Estimates, from a fitted model

# ML-estimated band gap [eV]; ML-estimated indentation hardness [HV]; ML-estimated bulk modulus [GPa]
Cs2MnBi2S4.85O0.15 = 1.2 109 25
P21/c BaMn0.8Co0.2P2O7 = 4.1 462 59
Zn0.91Hg0.09Te = 1.8 121 49
Sr1.94La0.06FeSbO6 = 2.4 910 160
Sr2.98Ba0.02P3N7 = 4.3 1075 110
AlP2 = 1.4 782 80
Ir0.08Pt0.92O2 = 1.2 1241 230
Ba2NdYTa2O10 = 4.3 764 120
P-3m1 As2EuLi3 = 1.1 367 39
Ga3N4SeTa = 2.7 1101 110
Sr2.95Eu0.05Al2O6 = 5.5 795 130
Ge0.61Sn0.39S = 1.4 98 37
Cl2O5SbSr3 = 4.0 327 65
SnH5CI2.39Br0.61N2 = 1.7 106 10
CuGeS3 = 2.0 245 34
CrI1.2Cl0.8 = 2.5 132 20